Formula; Space group; System; Functional; Result
SnRu4C2As; P-6m2, no. 187; -; ML-r2SCAN; density of states at the Fermi energy including spin-orbit interaction 0.437 per eV per atom
In4Pd2Ce; Pnma, no. 62; -; ML-r2SCAN; Fermi-level spin polarization 17 %
Al3CrTa2; R-3m, no. 166; -; ML-r2SCAN; Im ε_inter at ħω = 3 eV 17.0
Fr2RbGdPH7; P-1; -; ML-r2SCAN; magnetic moment 0.001 μB per atom
LaZnAgPt2; I-4m2; -; ML-r2SCAN; lowest plasmon excitation energy 11.2 eV
Ag(111) (Fm-3m)/HfTe2(0001) (P-3m1); -; -; ML-r²SCAN+rVV10; shortest interatomic distance across the interface 2.85 Å
CsFeC3N3; Fm-3m, no. 225; T/K = 300; ML-r2SCAN; percentage contribution of tunneling to thermal conductivity 18.1
Ho3Se4O12F; P6_3mc, no. 186; -; ML-r2SCAN; c-axis electron effective mass 6.1 m_0